- NaAg3Mo2O8 (P-3m1): ML-r2SCAN electron effective mass 1.4 electron masses